Crystal & Space group & System & Theory & Total energy change on exchanging the positions of two nearby atoms [eV] \\
\hline
In4Sb3P & P-43m & one phosphorus and one antimony atom with their lattice sites swapped, charge: 0 & ML-r²SCAN+rVV10 & -0.13 \\
NiMoO4 & C2/m & Mo and Ni on each other's sites, charge: 0 & ML-r²SCAN+U & 4.68 \\
Cs2ZrP2O8 & P-3m1 & one phosphorus and one zirconium atom with their lattice sites swapped, charge: 0 & ML-r²SCAN & 3.53 \\
NiMnSb4 & P2/m & one antimony and one nickel atom with their lattice sites swapped, charge: 0 & ML-r²SCAN & 2.21 \\
Zn3Pd2Ca3 & Cmcm & one palladium and one zinc atom with their lattice sites swapped, charge: 0 & ML-r²SCAN & 0.36 \\
CuSr2O2Cl & R-3m & one strontium and one copper atom with their lattice sites swapped, charge: 0 & ML-r²SCAN+U & 2.98 \\
AuIrO2 & R-3m & O and Au on each other's sites, charge: 0 & ML-r²SCAN & 3.93 \\
RhMoGe & P4/nmm & one molybdenum and one rhodium atom with their lattice sites swapped, charge: 0 & ML-r²SCAN & 1.07 \\
Zn3HgO4 & Pmn21 & one mercury and one zinc atom with their lattice sites swapped, charge: 0 & ML-r²SCAN+rVV10 & 0.57 \\
magnesium titanate & Cmce & one magnesium and one titanium atom with their lattice sites swapped, charge: 0 & ML-r²SCAN & 1.30 \\
Ca8Mg2Sn & Immm & Sn and Mg on each other's sites, charge: 0 & ML-r²SCAN & 0.20 \\
Si3C & P-4m2 & one carbon and one silicon atom with their lattice sites swapped, charge: 0 & ML-r²SCAN & -0.73 \\